ML estimates for known or invented materials (not calculations)

ML-r2SCAN run on Ac₂GdSbO₇ in Imma, No. 74 finished: heat of formation = -3.15 eV/atom
ML-PBEsol run on ScMnSi₂ in Pmmn, No. 59 finished: intrinsic resistivity at 300 K = 82 μΩ·cm
ML-r2SCAN run on TiIr/GaN(0001̄) Schottky junction finished: specific interfacial energy = 0.26 J/m^2
ML-r2SCAN+rVV10 run on I-42m Cu2HgSiTe4(001) on Fm-3m PbTe(100) (remark: this method failed a lab check) finished: ideal work of separation = 0.54 J/m^2